Estimates only: a machine-learned model predicted what each named method would give, and no value below is a calculation or measurement. Some random noise has been added.

Note on an interface holding Si at 12.4 atoms per nm² between Sn(100) and SnO(001) (litharge structure) (remark: this method failed a lab check: a work of adhesion's change between two substrates): relaxed work of separation (impurity left on the energetically preferred surface) with estimated r2SCAN+rVV10 is about 0.6 J/m2.
Using estimated r2SCAN, we find that the segregation energy per dopant atom for Zn at an interstitial site at the plane of contact between ScGa2 and Si(001) (remark: an idealized interface) is about -2.43 eV.
Note that the estimated HSE06 binding energy (cost of moving the two defects far apart, all species neutral) for one Ca atom in place of a host Ge atom as a nearest neighbour of H occupying one Ge site in germanium is 2.7 eV.
The entry for the Na(110)-on-B-ended MoB2(0001) (rhombohedral MoB2 structure) interface carrying a sheet density of 1.1e15 Mg atoms per cm² (remark: not checked against measurements) records the estimated r2SCAN relaxed film-substrate work of separation as 0.9 J/m2.
The table lists the estimated HSE06 pair binding energy (energy of the isolated neutral defects minus that of the neutral pair) for a pair of adjacent defects in HfSiO4 (I41/amd) comprising the Pd_i defect and substitutional Bi on the Si site as 1.8 eV.
Estimated HSE06 predicts the pairwise binding energy for a defect pair in monoclinic HfO2 with Cd on the Hf sublattice next to the O monovacancy (remark: all defects neutral) to be 6.20 eV.
With estimated HSE06, the stepwise interstitial binding energy for the complex formed when a single Au interstitial joins a complex of one vacancy and two Bi on adjoining lattice sites in Si (remark: all defects neutral) is 3.6 eV.
For substitutional Zn on the Si site placed at the Ta5B6-on-Si(110) interface (remark: an idealized interface), the segregation energy (energy change on moving the dopant from inside the semiconductor to its most stable interface site) at the estimated r2SCAN level of theory is -1.7 eV.
With estimated HSE06, the binding energy (drop in energy from two distant neutral defects to one neutral pair) for Li occupying one Ge site next to Ca occupying one Ge site in germanium is 2.7 eV.
The value we adopt for the estimated r2SCAN relaxed adhesion energy (work per area to split the interface, minimized over which surface keeps the impurity) of anti-anatase-type Mo2N(001) coated with Cu(111), with H at a coverage of 0.15 ML at the boundary (remark: not checked against measurements) is about 2.3 J/m2.
Note on NaF(001) (rock salt structure) covered first with 8.5e14 atoms/cm² of O and then with Ir(001) (remark: not checked against measurements): relaxed separation work (lower of the values for leaving the impurity on the film or on the substrate) with estimated r2SCAN is about 0.3 J/m2.
Method: estimated r2SCAN; property: segregation energy (negative when the best interface site is more stable than a site inside the semiconductor); structure: the Ca/Si(110) heterointerface hosting Sb substituting for Si (remark: an idealized interface); value: -1.9 eV.
The estimated HSE06 value of the pairing energy (isolated neutral defects minus neutral pair, positive if bound) for the 1NN complex of substitutional Pt on the Si site with Sb on the N sublattice in Si3N4 (P63/m) is 3.7 eV.
Estimated HSE06 predicts the interstitial-to-cluster binding energy for Si (Fd-3m) containing an interstitial vanadium atom attached to a vacancy with one In on neighbouring lattice sites (remark: all defects neutral) to be 2.3 eV.
Entry for a pair of adjacent defects in cuprite Cu2O comprising Bi on the O sublattice and an interstitial vanadium atom: estimated HSE06 pair binding strength (energy by which the neutral pair lies below its separate neutral constituents) = 1.83 eV.
Going by estimated r2SCAN+rVV10, the relaxed separation work for the Pt(111)-on-tetragonal zirconia-type HfO2(101) interface carrying 0.86 ML of Cl (remark: this method failed a lab check: a work of adhesion's change between two substrates) should be 0.5 J/m².
